Crystal, Space group, System, Theory, Remark, Result
Hf41.3O11.2N47.6 glass, -, -, ML-r2SCAN+rVV10, a learned potential made the glass, formation energy -2.1 eV/atom
CaLa2Se2F4, I4/mmm, at 300 K, ML-r2SCAN, -, isotopically pure lattice thermal conductivity 3 W/(m K)
Cs2O12SnW3, #5, -, ML-r2SCAN, -, hole mass 5 m_e
As2BeSn, #2, at 300 K, ML-r2SCAN, -, isotopically pure lattice thermal conductivity 19 W/(m K)
film of NiB on GaP (110), -, -, ML-r2SCAN, -, interface energy 1.0 J/m²
film of ScPd3 on Ga2AsSb (001), -, -, ML-r2SCAN with HSE06 band edges, this method failed a lab check, electron barrier 0.1 eV
RbRhP2O7, Pca21, -, ML-r2SCAN+U and HSE06, -, electronic permittivity 3.0
NiAl(110) on CaWO4(001) (scheelite structure), -, -, ML-r2SCAN+rVV10 with HSE06 band edges, -, electron barrier 1.1 eV
Cu2S3Si, #36, -, ML-r2SCAN+rVV10, -, mean linear thermal expansion at 300 K 10 ppm/K
amorphous Zn46In39Ga15 oxide, -, -, ML-r2SCAN, a learned potential made the glass, static dielectric constant 14
TiSi2 (010) (Cmcm)/CuInTe2 (103), -, -, ML-r2SCAN+rVV10 with HSE06 band edges, this method failed a lab check, electron barrier 0.5 eV
Eu2Rh3Ge5, Ibam, (120) surface, ML-r2SCAN, -, adsorption energy of S by r2SCAN -1.6 eV
CrMoO6, P21/c, -, ML-r2SCAN, -, static permittivity 11
Ba2O14SeSn2Sr6TeZr2, #5, -, ML-r2SCAN, -, energy of formation -2.9 eV/atom
Zr3Bi/a-Al2O3 gate stack, -, -, ML-r2SCAN, a learned potential made the glass; this method failed a lab check, effective work function 3.7 eV
Fe4Mg, #69, (001) face, ML-RPBE, -, adsorption energy of O by RPBE -1.2 eV
ErPt3 on Ge(111), -, -, ML-r2SCAN, -, interface energy 0.2 J/m²
Cu5S2Te2, #12, (100) face, ML-r2SCAN+rVV10, -, work function 5.2 eV
O6PtScSi, #163, -, ML-HSE06, -, predicted band gap 0.0 eV
AgGaHg2Se4, #121, (001) face, ML-r2SCAN, -, surface energy 0.2 J/m2
Ba4Mn3O10, #64, "(001) face, from the bulk band edges", ML-r2SCAN+U, -, ionization energy 5.8 eV
As2Rb4S6, #14, -, ML-r2SCAN+rVV10, -, energy of formation -0.9 eV/atom
monolayer InSe on Pd(100), -, -, ML-r2SCAN+rVV10, -, unrelaxed work of separation 1.4 J/m²
Ac2PS, #166, -, ML-r2SCAN, -, predicted band gap 0.0 eV
film of Co2Si on ZnO (000-1), -, -, ML-r2SCAN, -, interface energy 1.2 J/m²
AgBaO4P, #2, -, ML-r2SCAN, -, static permittivity 10
"film of BaSi6 on Si (001), with As segregated at the interface", -, -, ML-r2SCAN, -, interface energy 0.0 J/m²
Ge3InV12, #47, -, ML-r2SCAN, -, shear modulus 67 GPa
Au3Ba4Ga, #25, -, ML-r2SCAN+rVV10, -, shear modulus 11 GPa
1L GeSe/Os (0001) interface, -, -, ML-r2SCAN+rVV10, -, unrelaxed work of separation 2.5 J/m²
"Cr2AlC (0001)/ZnAs (010), coincidence cell 2", -, -, ML-r2SCAN+rVV10 with HSE06 band edges, this method failed a lab check, electron barrier 0.7 eV
C6H14O5, #4, -, ML-r2SCAN+rVV10, -, mean electron mass 4 m_e